formula; space group; case; theory; phonon thermal conductivity of the isotopically pure crystal [W/(m·K)]
CsV5S8; Cm; T/K = 300; ML-DFT-r2SCAN; 4.3